Surrogate-model predictions

θ-Al2O3, Al-site As with an adjacent Al vacancy [-1] by ML-HSE06 → migration enthalpy 3.34 eV
cubic BN, gallium in place of one boron atom next to tin substituting for boron by ML-predicted HSE06 → pair binding energy (Ga_B(0) + Sn_B(-1) → Ga_B–Sn_B(-1)) 0.38 eV
low quartz (SiO2), Mg on Si's site next to interstitial Cu by estimated HSE06 → binding energy (attraction positive) for Mg_Si(0) + Cu_i(+2) → Mg_Si–Cu_i(+2) 1.98 eV
monoclinic HfO2, H_i interstitial beside Zr on the Hf site by estimated HSE06 → binding energy for all-neutral constituents 0.21 eV
3C-SiC, nearest-neighbor pair of Sn replacing a C atom and Co at a Si site by estimated HSE06 (remark: shallow levels aren't counted) → energy of the 0/-1 transition above the valence band top 1.8 eV
cubic Y2O3 (Ia-3), Ni interstitial directly beside F at an interstitial site by ML-estimated HSE06 → binding energy with pair and constituents neutral 2.51 eV
diamond cubic Si (Fd-3m), Zr atom occupying a Si site beside an In atom occupying a Si site by ML-predicted HSE06 → energy gain upon In_Si(0) + Zr_Si(0) + h⁺ → In_Si–Zr_Si(+1) 0.51 eV
w-AlN, As_N-Mg_Al complex by ML-predicted HSE06 → energy released by the reaction As_N(+3) + Mg_Al(0) → As_N–Mg_Al(+3) 2.3 eV
rock-salt MgO, vacancy-assisted Cl on O sites (with V_O), q = +3 by estimated r2SCAN → hopping barrier for long-range diffusion 2.4 eV
monoclinic ZrO2, complex of Ge substituting for Zr and a Cu interstitial by ML-HSE06 → fixed-charge binding energy for Ge_Zr(0) + Cu_i(+2) → Ge_Zr–Cu_i(+2) 0.63 eV
GeO2 (P42/mnm), C on O moving with a neighbouring V_O in charge state 0, rutile by surrogate r2SCAN → migration energy 2.89 eV
bixbyite In2O3, zinc replacing an indium atom paired with a V_In vacancy by ML-HSE06 (remark: shallow levels aren't counted) → location of ε(+1/0) above the valence band edge 1.03 eV